Estimates from a network trained on simulations for possibly hypothetical materials (not calculations)

ML-DFT (r2SCAN) run on O dissolved in Pd at 800 K finished: ΔG_seg (bulk → GB) = -0.51 eV
ML-DFT (r2SCAN) run on Ge in Ni at 700 K finished: ΔG_seg (bulk → GB) = -0.37 eV
ML-DFT (r2SCAN) run on W dissolved in Pt at 800 K finished: ΔG_seg (bulk → GB) = -0.02 eV
ML-DFT (r2SCAN) run on Cr in Cu at 450 K finished: ΔG_seg (bulk → GB) = -0.31 eV
ML-DFT (r2SCAN) run on Y dissolved in Ag at 900 K finished: ΔG_seg (bulk → GB) = -0.36 eV
ML-DFT (r2SCAN) run on H dissolved in Co at 600 K finished: ΔG_seg (bulk → GB) = -0.22 eV
ML-DFT (r2SCAN) run on N dissolved in Ni at 600 K finished: ΔG_seg (bulk → GB) = -0.85 eV
ML-DFT (r2SCAN) run on Mg dissolved in Mo at 650 K finished: ΔG_seg (bulk → GB) = -0.51 eV